# Machine-learning estimates for real and hypothetical materials

We ran ML-r2SCAN+rVV10 on Ca3SbAs [P21/c] and found that its electron band mass is 0.74 mₑ.
We ran ML-r²SCAN on orthorhombic KGdH4 [#62] and found that its electron band mass is 2.19 mₑ.
We ran ML-r²SCAN on rhombohedral I2(Te2O5)(TeO3)2 [#155] and found that its electron band mass is 1.14 mₑ.
When AlReSi [Fdd2] is calculated with ML-r²SCAN, the electron band mass is 0.69 mₑ.
We ran ML-r²SCAN on monoclinic CaYBS4 [#11] and found that its electron band mass is 0.74 mₑ.
When triclinic C2H4N8O6 [#2] is calculated with ML-r2SCAN+rVV10, the electron band mass is 11.4 mₑ.
We ran ML-r²SCAN on orthorhombic Hg2Mg2O2(SeO4)2·H2O [#57] and found that its electron band mass is 0.48 mₑ.
We ran ML-r2SCAN+rVV10 on trigonal Be3Co3Hg2O8 [#163] and found that its electron band mass is 0.49 mₑ.
We ran ML-r²SCAN on wolframite-type GaNbO4 and found that its electron band mass is 1.35 mₑ.
We ran ML-r2SCAN+rVV10 on monoclinic CdLa2Te4 [#7] and found that its electron band mass is 0.61 mₑ.
When Bi2Te2Se [R-3m] is calculated with ML-r²SCAN, the electron band mass is 0.130 mₑ.
We ran ML-r2SCAN+rVV10 on orthorhombic Ga2Sn2O5 [#19] and found that its electron band mass is 0.86 mₑ.
We ran ML-r2SCAN+rVV10 on orthorhombic Ca2YGaTe5 [#36] and found that its electron band mass is 0.29 mₑ.
We ran ML-r2SCAN+U on trigonal ZnNiMgF6 [#163] and found that its electron band mass is 11.3 mₑ.
When monoclinic V4CuH3I6Br2 [#4] is calculated with ML-r2SCAN+U+rVV10, the electron band mass is 7.2 mₑ.
We ran ML-r2SCAN+rVV10 on tetragonal Rb2GdYTe4 [#100] and found that its electron band mass is 0.68 mₑ.
When monoclinic BiTaO4 [#7] is calculated with ML-r2SCAN+rVV10, the electron band mass is 1.09 mₑ.
We ran ML-r2SCAN+rVV10 on triclinic C22H28PdN2O10 [#2] and found that its electron band mass is 10.1 mₑ.
When tetragonal NaMg2GaS4 [#121] is calculated with ML-r²SCAN, the electron band mass is 0.30 mₑ.
We ran ML-r2SCAN+rVV10 on C6H7BrO2 [P21/c] and found that its electron band mass is 5.0 mₑ.
We ran ML-r2SCAN+rVV10 on triclinic C13H10CoO5 [#2] and found that its electron band mass is 7.3 mₑ.
When Sr4Sb2O [P21/m] is calculated with ML-r2SCAN+rVV10, the electron band mass is 0.29 mₑ.
We ran ML-r²SCAN on monoclinic Ca3Y2Cu2PdO10 [#12] and found that its electron band mass is 6.6 mₑ.
We ran ML-r²SCAN on RaH2 [Fm-3m] and found that its electron band mass is 0.45 mₑ.